Estimates for ideal, clean interfaces

According to ML-predicted r2SCAN+rVV10, Pm-3m PaIr3(110) on Fd-3m ZnAl2O4(110) (remark: this method failed a lab check: work of separation) has an ideal work of separation of 2.2 J/m2.
According to ML-predicted r2SCAN+rVV10, Cmmm BiTi8O7(010) on I4/mmm ZrAl3(001) has an ideal work of separation of 2.04 J/m2.
According to ML-predicted r2SCAN+rVV10, tetragonal Nb$_5$Si$_3$(100) on tetragonal ZrGeO$_4$(001) (remark: this method failed a lab check: work of separation) has an ideal work of separation of 1.81 J/m2.
According to ML-predicted r2SCAN+rVV10, cubic TbTe(100) on hexagonal Zr$_2$N$_2$S(0001) (remark: this method failed a lab check: work of separation) has an ideal work of separation of 0.94 J/m2.